{"compound": "MgIr4Ga3(01-12) surface", "space_group": "R-3m", "method": "ML-r²SCAN", "WF [eV]": 4.56}
{"compound": "Ca2Sc2O5(130) surface", "space_group": "Cmcm", "method": "ML-r²SCAN", "VBM depth below vacuum [eV]": 4.60}